Sr3MoO6 in P2_1/c, monoclinic, Cl substituting for O (Cl_O)
functional: ML-r2SCAN with HSE06 band edges
remark: further charges may be stable
(+1/0) charge transition level above the VBM: 3.03 eV

TiSnO4 in Pmmm, orthorhombic
functional: ML-r²SCAN
r2SCAN high-frequency relative permittivity: 5.24

CaPtNb(010) surface in Imma, orthorhombic
functional: ML-r²SCAN
surface energy: 1.48 J/m^2

Sc2B4O9 in C2, monoclinic
functional: ML-r²SCAN
shear modulus G: 63 GPa

copper(II) titanate in P-1, triclinic
functional: ML-r2SCAN+U
E_f: -2.28 eV/atom

La5AgTe8 in I-4
functional: ML-r2SCAN+rVV10
m_h*: 0.73 m0

NdRh3B2 in P6/mmm, hexagonal
functional: ML-r²SCAN
remark: 4f levels left out
estimated energy band gap: 0.00 eV

Zr6MoWN12 in P-4, Mo on Zr's site
functional: ML-DD-RSH-CAM
remark: further charges may be stable
(+1/0) charge transition level above the VBM: 1.56 eV

MgInAlS4 in Pnma
functional: ML-r2SCAN+rVV10
estimated energy band gap: 2.59 eV

AlxGa1−xN (x = 0.125)/InxAl1−xN (x = 0.125) interface, (10−10) orientation, at the in-plane lattice constant of GaN
functional: ML-HSE06 with spin–orbit coupling
remark: this method failed a lab check
valence-band edge of the first layer above that of the second layer: 0.34 eV

Ag3GaS3(010) surface in P2_1/c, monoclinic
functional: ML-r²SCAN
NH3 adsorption energy (r2SCAN): -0.86 eV

amorphous 74.9SiO2–17La2O3–8.2ZnO (mol%)
functional: ML-r²SCAN
remark: a learned potential made the glass
dielectric constant κ (static): 9.8

PdBi2/monolayer α-In2Se3 (tetrahedral In down)
functional: ML-r2SCAN+rVV10
W_ad (unrelaxed): 0.32 J/m^2

BaPb2O3 in Cmcm
functional: ML-r²SCAN
shear modulus G: 13.3 GPa

Ru(10-11)/monolayer PbI2
functional: ML-r2SCAN+rVV10
W_ad (unrelaxed): 1.14 J/m^2

Sr2Ga2Te2S3 in P-3m1
functional: ML-r2SCAN+rVV10
remark: without LO-TO splitting
highest optical phonon frequency at Γ: 420 cm^-1

BaSnO3/LaAlO3 interface, (001) orientation, at the in-plane lattice constant of BiLuO3
functional: an ML model of a dielectric-dependent hybrid with spin–orbit coupling
remark: this method failed a lab check
conduction-band edge of the second layer above that of the first layer: 2.46 eV

Ca2V6Fe2Si3 in C2/c, monoclinic, Fe_Si + Si_Fe antisite pair, charge: 0
functional: ML-r²SCAN
formation energy of a close antisite pair: 0.85 eV

crystalline Ti3ZrN4–ZrO2 interface, interfacial oxygen 2 nm⁻²
functional: ML-r²SCAN
remark: a learned potential made the glass; this method failed a lab check
effective gate work function φ_m,eff: 3.92 eV

amorphous Sb75Mg25 oxynitride with 21% N
functional: ML-r²SCAN
remark: a learned potential made the glass
estimated E_g including tail states: 2.19 eV

Na2Zr3Cd2InCu3S12 in P1, triclinic
functional: ML-r²SCAN
m_h*: 1.63 m0

amorphous Al93H7 at 2.230 g/cm³
functional: ML-r2SCAN+rVV10
remark: a learned potential made the glass
ΔE_form: 0.12 eV/atom

ZrVSi on AlN(10-10)
functional: ML-r2SCAN with HSE06 band edges
remark: this method failed a lab check
n-type Schottky barrier height: 2.54 eV

cubic La2O3(110)/BaO(100) heterojunction
functional: ML-r2SCAN+rVV10 with HSE06 band edges
valence-band edge of the film above that of the substrate: -0.94 eV

Pd3AuTe6(0001) surface in R3, rhombohedral
functional: ML-r²SCAN
E_vac − E_F: 4.89 eV

ZrSiS/monolayer GeS
functional: ML-r2SCAN+rVV10
W_ad (unrelaxed): 0.32 J/m^2

HgMn(SBN)4 in I-4
functional: ML-r²SCAN
estimated energy band gap: 0.91 eV

Mn2RhTe6 in C2/m, monoclinic
functional: ML-r2SCAN+rVV10
shear modulus G: 15.4 GPa

Mo(110)/monolayer MoS2
functional: ML-r2SCAN+rVV10
W_ad (unrelaxed): 1.93 J/m^2

amorphous Hf50La25Mg25 oxide
functional: ML-r2SCAN with HSE06's shift
remark: a learned potential made the glass; this method failed a lab check
estimated Tauc gap energy E_T: 5.53 eV

amorphous 66.7SiO2–33.3Al2O3 (mol%)
functional: ML-r2SCAN with HSE06's shift
remark: a learned potential made the glass; this method failed a lab check
estimated Tauc gap energy E_T: 6.28 eV

In(101) contact to LiTaO3(11-20)
functional: ML-r2SCAN+rVV10 with HSE06 band edges
remark: this method failed a lab check
n-type Schottky barrier height: 0.68 eV